Estimated by a model fitted to DFT

Crystal, Space group, Case, Theory, Remark, Charge-state transition level (-/2-) referenced to the VBM [eV]
monoclinic HfO2, P21/c, cadmium-iron pair (Cd_{Hf}–Fe_{Hf}), surrogate HSE06, shallow levels aren't counted, 1.35